Estimates, from a fitted model

# ML-estimated thermal conductivity [W m⁻¹ K⁻¹]
Bi₂CaCd₂ is 1.3
Te₂TlTm is 1.0
AlTe₂Tl is 0.61
BeAl1.98Cr0.02O4 is 29
Li3InAs2 is 4.5
Mg3Al2O6 is 12
Rb₄Li₂SO₆ is 0.76
Yb₀.₉₆Nd₀.₀₄VO₄ is 4.1
Sr₇Mg₆WBr₂N₁₀ is 2.2
Sr4GdB3O10 is 1.5
RbSe is 0.8
In₀.₉₂Cu₀.₄₅Ag₀.₅Bi₀.₀₈Te₂ (I-42d, No. 122) is 1.3
MnCd₃Se₄ is 3.0
Zn0.365Ga0.3624Cu0.0906S is 3.1
Li2YNdF8 is 3.6
LiLa0.52Lu0.48F4 is 3.5